Compound  Space group  System  Functional  Remark  Result
amorphous La₂₄.₅Hf₁₇O₃₃.₉N₂₄.₆  -  -  ML-r2SCAN+rVV10  a learned potential made the glass  formation energy -2.8 eV/atom
DyV4Bi3B4O22  P3121  -  ML-r2SCAN+U  -  bulk modulus 87 GPa
Au₄MgBa₂La  R3̄m  -  ML-r²SCAN  -  plasma frequency 3.5 eV
amorphous Ti57Si43 oxynitride with 9% N  -  -  ML-r²SCAN  a learned potential made the glass  formation energy -2.8 eV/atom
In0.625Ga0.375As0.6875P0.3125/In0.9375Ga0.0625P on In0.625Al0.375As(001)  -  -  ML-HSE06 + spin-orbit coupling  this method failed a lab check  hole barrier from the first layer into the second 0.3 eV
In3O2F5  P21/c  -  ML-HSE  -  predicted band gap 3.4 eV
amorphous gallium-germanium-tellurium (12 at.% Ga, 16 at.% Ge and 72 at.% Te)  -  -  ML-r2SCAN with HSE06's shift  a learned potential made the glass; this method failed a lab check  predicted Tauc gap 0.6 eV
Fm-3m NaBr(100) on Imma Zn2SnO4(001) [spinel (100)]  -  -  ML-r2SCAN+rVV10  this method failed a lab check  work of separation 0.8 J/m²
lithium(110) deposited on bismuth oxide (010)  -  -  ML-r2SCAN+rVV10 with HSE06 band edges  -  electron barrier 0.7 eV
GaCdSbS  Pmm2  -  ML-HSE  -  predicted band gap 0.4 eV
Na₂Si₂S₅  Cmcm  -  ML-r²SCAN  -  electronic permittivity by r2SCAN 3.7
amorphous Si-Ti-Al-O (cation ratio Si:Ti:Al = 65:20:15)  -  -  ML-HSE  a learned potential made the glass  predicted gap with tail states 4.6 eV
Ti₃HfN₄(011̄5)  R3̄m  -  ML-GGA-PBEsol  -  work function 3.0 eV
barium disilicate (100) [Pnma] on hafnium oxide (111) [Fm3̄m]  -  -  ML-r2SCAN+rVV10  this method failed a lab check  work of separation 0.3 J/m²
AlThAu₂Te₄  I4̄2m  Au vacancy  ML-HSE  further charges may be stable  transition level above valence band (0/-1) 0.0 eV
Zr₄C₂BiSb  P6̄m2  -  ML-r²SCAN  -  plasma frequency 4.7 eV
Ag₄ScTe₃Se₄  Imm2  -  ML-r²SCAN  -  formation energy -0.4 eV/atom
Nb₅CuLi₄O₁₀  P6̄m2  -  ML-r2SCAN+U  -  bulk modulus 163 GPa
YK₂O₂  P3̄m1  -  ML-GGA-PBEsol  -  phonon-limited resistivity at 300 K 6 μΩ cm
bilayer CdC₄H₂O₄(H₂O)₂  -  -  ML-r2SCAN+rVV10  this method failed a lab check  work of separation 0.58 J/m²
Sr3Pd2Si3  Cmcm  (130) surface  ML-r²SCAN  -  surface energy 0.7 J/m2
Sb₃Te₄  R3̄m  -  ML-r2SCAN+rVV10  -  mean linear thermal expansion at 300 K 18 ppm/K
Cd₂Ge₂AsP₃  C2  Cd antisite on the Ge site  an ML model of the study of a defect (r2SCAN, against HSE06's band edges)  further charges may be stable  defect's formation energy in mid-gap, under the growth that favours it 1.4 eV
Al5As3Se3  Pc  -  ML-r²SCAN  -  mean lattice thermal conductivity with one isotope of each element at 300 K by the Boltzmann equation in r2SCAN 16 W/(m K)